Learned estimates of DFT results for known or invented materials (not first-principles results)

Formula	Symmetry	System	Theory	Remark	Result
largely disordered BaTi/amorphous ZrO2	-	-	ML-r2SCAN	a learned potential made the glass; this method failed a lab check	effective work function 3.51 eV
amorphous Hf58B37Cu5 oxide	-	-	ML-r2SCAN+rVV10	a learned potential made the glass	density (d) 7.04 g/cm3
La2Th3	R-3m	(11-23) facet	ML-r2SCAN	-	surface energy γ 0.91 J/m2
Cs2O (0001) (R-3m)/FeN (10-10) (P63mc) heterojunction	-	-	ML-r2SCAN+rVV10 with HSE06 band edges	-	valence band offset ΔE_v (positive if lower in FeN) 0.95 eV
BeCsI4K	P21/m	-	ML-r2SCAN+rVV10	-	effective mass of electrons 0.51 m_e
NaMgZnAlS4	P-42c	(001) surface, from the bulk band edges	ML-HSE06	-	E_vac − E_VBM 4.71 eV
largely disordered CdIr/amorphous HfO2, with 4.5 interfacial O atoms per nm²	-	-	ML-r2SCAN	a learned potential made the glass; this method failed a lab check	effective work function 5.20 eV
Ca5CdS6	P31m	(21-30) surface	ML-r2SCAN	-	surface energy γ 0.61 J/m2
KCl (110) (Fm-3m)/Al2O3 (0001) (R-3c) heterojunction	-	-	ML-r2SCAN+rVV10 with HSE06 band edges	-	valence band offset ΔE_v (positive if lower in Al2O3) -0.01 eV
Ba2NbO6Tb	I4/m	(001) facet	ML-r2SCAN	4f levels left out	E_vac − E_VBM 4.53 eV
a-Ta2O5–Y2O3 (81 mol% Ta2O5, 19 mol% Y2O3)	-	-	ML-r2SCAN with HSE06's shift	a learned potential made the glass; this method failed a lab check	predicted optical gap E_opt from Tauc extrapolation 4.74 eV
FeP	P63/mmc	-	ML-r2SCAN	-	bare plasma frequency ω_pl 2.56 eV